A fitted model's guesses for materials that may not exist (not simulated directly):

amorphous SiO2/HfO2 with an oxide layer of 50% Mo and 50% Ra by ML-r²SCAN (remark: a learned potential made the glass; this method failed a lab check; the HfO2 is largely crystalline) -> threshold voltage shift ΔVth -0.851 V
GeSe(100) [Pnma]/GaO2H(100) [Pnma] junction by ML-r2SCAN+rVV10 with HSE06 band edges -> barrier height for holes going from GeSe to GaO2H 3.72 eV
Cd0.8125Zn0.1875Se/Al0.75Ga0.25As0.0625Sb0.9375 (substrate: InP(001)) by ML-HSE06 + SOC (remark: this method failed a lab check) -> barrier height for holes going from Zn0.1875Cd0.8125Se to Al0.75Ga0.25As0.0625Sb0.9375 -1.37 eV
Zr3ClO in Pm-3m, cubic, (110) facet by ML-r2SCAN+rVV10 -> WF 3.27 eV
C16H15In3O in P-1, triclinic by ML-r2SCAN+rVV10 -> electron band mass 3.5 m₀
Mg9SnO16S2 in R-3m, rhombohedral by ML-r2SCAN+U+rVV10 -> formation energy -2.52 eV atom⁻¹
non-crystalline Y-Ta-Si-O (cation ratio Y:Ta:Si = 39:37:24) by an ML model of a learned potential -> mass per unit volume 5.57 g/cm3
Bi(0001) deposited on Y2SiO5(−111) (X2 oxyorthosilicate type) by ML-r2SCAN+rVV10 with HSE06 band edges -> n-SBH 3.33 eV
TiSnO4 in Pmmm by ML-r²SCAN -> r2SCAN-BTE orientationally averaged lattice thermal conductivity at room temperature in the isotopically pure limit 12.4 W m⁻¹ K⁻¹
RuTeS in Pmn21, at 300 K by ML-r²SCAN -> lattice thermal conductivity κ_pure of isotopically pure material 23.3 W m⁻¹ K⁻¹
Zr3Au on InGaAs2(110) by ML-r²SCAN -> interface energy -0.59 J m⁻²
Mg5TaSc4 in P4/mmm, tetragonal, neutral scandium vacancy, μ_Sc at the Sc-rich limit by ML-r²SCAN -> formation energy E_f 1.71 eV
VAuSrTe3 in P21/m, monoclinic by ML-r2SCAN+rVV10 -> modulus of elasticity in shear 18.3 GPa
Ta6Ti7S30 in P3, trigonal by ML-r²SCAN -> incompressibility 26.2 GPa
In2Ag2Se3S in C2, monoclinic, indium vacancy by ML-HSE06 (remark: further charges may be stable) -> transition level ε(0/-1) measured from the VBM 0.52 eV
CuB3P2S2 in P-4m2, tetragonal, (001) facet by ML-r²SCAN -> surface energy 0.99 J m⁻²
non-crystalline Zr-Si-Al-Bi-O (cation ratio Zr:Si:Al:Bi = 45:26:17:12) by ML-r2SCAN+rVV10 (remark: a learned potential made the glass) -> formation energy relative to the pure elements -3.15 eV atom⁻¹
Bi2MgO6(110) [P42/mnm]/AlN(10-10) [P63mc] junction by ML-r2SCAN+rVV10 with HSE06 band edges -> barrier height for holes going from Bi2MgO6 to AlN -0.23 eV
amorphous SiO2/HfO2 with a mixed-oxide dipole layer (75% Dy, 25% Ho) by ML-r²SCAN (remark: a learned potential made the glass; this method failed a lab check; the HfO2 is largely crystalline) -> threshold voltage shift ΔVth -0.374 V
Na3Cr2NiO12 in R-3 by ML-r²SCAN -> estimated band gap 0.95 eV
MoS2(0001) [R3m]/CaSnO3(0001) [R-3] junction by ML-r2SCAN+rVV10 with HSE06 band edges -> barrier height for holes going from MoS2 to CaSnO3 0.42 eV
amorphous Al49Si33Y13La5 oxide by ML-r2SCAN+rVV10 (remark: a learned potential made the glass) -> density (d) 3.35 g/cm3
Pt2YSi in Pnma, orthorhombic, (101) facet by ML-r²SCAN -> surface energy 1.44 J m⁻²
RbCuPaS3 in Cmcm by ML-r2SCAN+rVV10 -> electron band mass 6.1 m₀